A machine-learned model estimated all of the following values to approximate the stated functional; they are not calculations or measurements. Some random noise has been added.

Question: For an interface between amorphous Dy0.9Si0.1O1.55 and SiGe(001) containing an extra F atom between lattice sites (remark: an idealized interface; a learned potential made the glass), what is the segregation energy per atom (most stable interface position minus a position inside the semiconductor) in ML-estimated r2SCAN? Answer: -2.8 eV.
Within ML-estimated r2SCAN+rVV10, the relaxed film-substrate work of separation for the Al3Sc(111)/SiO2(001) (α-cristobalite structure) junction incorporating a sheet density of 8.3e14 N atoms per cm² (remark: this method failed a lab check: a work of adhesion's change between two substrates) comes to 2.14 J/m².
The minimum segregation energy (interface minus semiconductor interior, at the most favourable site) obtained with ML-estimated r2SCAN for one Hf atom in an interstitial position in the interfacial region of PdH/Ge(110) (remark: an idealized interface) is about -3.22 eV.
Going by ML-estimated HSE06, the defect binding energy (pair and separate parts all uncharged, positive means bound) for a complex of one vanadium atom in place of a host Ga atom and the Pd_Ga substitutional defect at nearest-neighbour separation in GaN (P63mc) should be 1.5 eV.
Modelling the 1NN complex of Sb substituting for Zn with substitutional Sn on the Zn site in zinc-blende ZnSe with ML-estimated HSE06, one finds that the pair binding energy (neutral charge states, negative if unbound) is 1.35 eV.
For the nearest-neighbour configuration of a single O vacancy and substitutional Se on the O site in polar orthorhombic HfO2, ML-estimated HSE06 gives the neutral binding energy (referenced to the two isolated neutral defects, positive if pairing is favoured) as 0.4 eV.
For Ru(0001)/BaO-ended cubic perovskite-type BaSnO3(001) with 1.3e15 C atoms per square centimetre between film and substrate (remark: not checked against measurements), the relaxed separation work at the ML-estimated r2SCAN level of theory is about 1.17 J/m2.
For one Ga atom in place of a host Si atom at the BaGe/Si(111) interface (remark: an idealized interface), we find the ML-estimated r2SCAN solute segregation energy (energy with the dopant at its preferred interface site less that with it in the semiconductor) to be -0.8 eV.
With the ML-estimated HSE06 functional, the association energy (energy released on pairing, with all species neutral) for the Na_i defect and an extra Nb atom between lattice sites on neighbouring sites in diamond works out to about 4.7 eV.
Modelling the N_Si substitutional defect at the interface between Y3Si5 and SiGe(001) (remark: an idealized interface) with ML-estimated r2SCAN, one finds that the minimum segregation energy (interface minus semiconductor interior, at the most favourable site) is -2.3 eV.
For Mn substituting for C with Co at an interstitial site as its nearest neighbour in diamond, the ML-estimated HSE06 binding energy (cost of moving the two defects far apart, all species neutral) is 5.1 eV.
Our ML-estimated r2SCAN estimate of the segregation energy (final minus initial energy as the dopant leaves the semiconductor interior for the best interface site) for Te at a site normally held by Ge at the interface between Ru and Ge(111) (remark: an idealized interface) is -2.2 eV.
